1. glassy Se0.88Ga0.06Ge0.06: ML-r2SCAN+rVV10 (remark: a learned potential made the glass) elastic modulus (E) 13.7 GPa
2. monolayer SnS2 on Cu(111): ML-r2SCAN+rVV10 work of separation without relaxation 1.96 J m-2
3. InGa3Se6 [P-1, #2], Bi_Se center, optimal growth conditions for forming the defect: ML-r2SCAN with HSE06 band edges (remark: further charges may be stable) formation energy with the Fermi level at midgap 1.20 eV
4. Co2Si(100) on top of NaBr(100): ML-r2SCAN+rVV10 (remark: this method failed a lab check) ideal work of separation 0.88 J m-2
5. glassy Sn0.65Ga0.2Ge0.15O1.9: ML-r2SCAN meta-GGA (remark: a learned potential made the glass) total dielectric constant (electronic + ionic) 13.4
6. (21-30)-oriented NaLiCdTe2 surface [P3m1, #156]: ML-r2SCAN+rVV10 surface formation energy 0.39 J m-2
7. CaSnF6(01-12)/Ge(100): ML-r2SCAN+rVV10 with HSE06 band edges band offset VBM(CaSnF6) − VBM(Ge) -6.92 eV
8. Cu3CeO2(PO4)2 [P21/m, #11], Cu–Ce antisite pair, charge: 0: ML-r2SCAN meta-GGA formation energy of a close antisite pair 2.81 eV
9. BeO [Fm-3m, #225], oxygen vacancy hopping, ion charge: -2, path: the easiest: ML-HSE06 on a learned potential's paths barrier height for migration 2.04 eV
10. diamond(001) covered by PdSb: ML-r2SCAN with HSE06 band edges (remark: this method failed a lab check) electron barrier height 4.45 eV
11. Zn2OS [I-42d, #122], Li_Zn center, optimal growth conditions for forming the defect: ML-r2SCAN with HSE06 band edges (remark: further charges may be stable) formation energy with the Fermi level at midgap 0.80 eV
12. ErPt3 on Ge(110): ML-r2SCAN with HSE06 band edges (remark: this method failed a lab check; 4f levels left out) electron barrier height 0.63 eV